Learned estimates of DFT results for materials that may not exist

BiBr₂ClSSe₃W₂ [No. 5], P substituting for Se; an ML model of the study of a defect (r2SCAN+rVV10, against HSE06's band edges) (remark: further charges may be stable); mid-gap defect formation energy in the most favourable chemical-potential limit: 0.7 eV
AlO₆ScTe [No. 163], Li substituting for Sc, at the allowed chemical potentials that minimize its formation energy; ML-r2SCAN with HSE06 band edges (remark: further charges may be stable); defect formation energy with EF halfway between the VBM and CBM: 1.8 eV
AlAuBe₂Te₄ [No. 121], H interstitial; an ML model of the study of a defect (r2SCAN, against HSE06's band edges) (remark: further charges may be stable); mid-gap defect formation energy in the most favourable chemical-potential limit: 1.5 eV
Al₂O₅Si [No. 62], Cl substituting for O, at the allowed chemical potentials that minimize its formation energy; ML-r2SCAN with HSE06 band edges (remark: further charges may be stable); defect formation energy with EF halfway between the VBM and CBM: 1.4 eV
B₉CrNb₃O₂₄ [No. 1], Nb self-interstitial, at the allowed chemical potentials that minimize its formation energy; ML-r2SCAN with HSE06 band edges (remark: further charges may be stable); defect formation energy with EF halfway between the VBM and CBM: 1.3 eV
BaCaO₂ [No. 62], Co substituting for Ca, at the allowed chemical potentials that minimize its formation energy; ML-r2SCAN with HSE06 band edges (remark: further charges may be stable); defect formation energy with EF halfway between the VBM and CBM: 0.6 eV
Na2HgGeS4 [Pc], S vacancy, in the growth that favours it most; ML-r2SCAN+rVV10 with HSE06 band edges (remark: further charges may be stable); defect formation energy with EF halfway between the VBM and CBM: 1.4 eV
GdNpO₆Ra₂ [No. 225], O vacancy defect, at the allowed chemical potentials that minimize its formation energy; ML-r2SCAN with HSE06 band edges (remark: further charges may be stable); defect formation energy with EF halfway between the VBM and CBM: 0.3 eV